Surrogate-model predictions

According to ML-predicted r2SCAN+rVV10, Pt2Si3(10-10) on a LaRh(010) substrate has a work of separation of 2.83 J/m². At the ML-predicted r2SCAN+rVV10 level, Pd4Se(001) on a Pd3B(001) substrate shows a work of separation of 3.31 J/m². According to ML-predicted r2SCAN+rVV10, Nb2AlC(0001) on a ZrRh3(110) substrate has a work of separation of 5.44 J/m². According to ML-predicted r2SCAN+rVV10, Nb-terminated aluminium diboride-structured NbB2(0001) with a Ni(001) overlayer (remark: this method has passed no lab check, and failed one on pairs that react) has a work of separation of 5.38 J/m². At the ML-predicted r2SCAN+rVV10 level, RhTe(10-10) on an InGaO3(11-20) substrate (remark: this method failed a lab check: work of separation) shows a work of separation of 0.58 J/m². According to ML-predicted r2SCAN+rVV10, Y(0001) on B-ended ReB2(0001) (rhenium diboride structure) (remark: this method has passed no lab check, and failed one on pairs that react) has a work of separation of 3.84 J/m². At the ML-predicted r2SCAN+rVV10 level, R-3m BaNiF6(11-20) on R-3m RbErS2(10-14) shows a work of separation of 0.82 J/m². According to ML-predicted r2SCAN+rVV10, Fe(100) on an AlInAs2(112) [zincblende (110)] substrate (remark: this method failed a lab check: work of separation) has a work of separation of 2.39 J/m². At the ML-predicted r2SCAN+rVV10 level, RbLuSe2(0001) on a Ba2OTe(001) substrate shows a work of separation of 0.15 J/m². At the ML-predicted r2SCAN+rVV10 level, V2GaC(0001) on a LaSn3(111) substrate shows a work of separation of 3.19 J/m². At the ML-predicted r2SCAN+rVV10 level, Ru7B3(0001) on a Rh2P(111) substrate shows a work of separation of 3.72 J/m². According to ML-predicted r2SCAN+rVV10, ZrTe(10-11) on a CeO2(111) substrate (remark: this method failed a lab check: work of separation) has a work of separation of 2.31 J/m². At the ML-predicted r2SCAN+rVV10 level, PdGe(101) on a KCuO2(010) substrate (remark: this method failed a lab check: work of separation) shows a work of separation of 0.36 J/m². According to ML-predicted r2SCAN+rVV10, Co(0001) on MoSi2(101) (molybdenum disilicide structure) (remark: this method has passed no lab check, and failed one on pairs that react) has a work of separation of 4.17 J/m². According to ML-predicted r2SCAN+rVV10, Na2O(111) on a RbLuO2(0001) substrate has a work of separation of 0.45 J/m². At the ML-predicted r2SCAN+rVV10 level, Pm-3m ScPt3(111) on Fm-3m Ni(111) shows a work of separation of 3.92 J/m².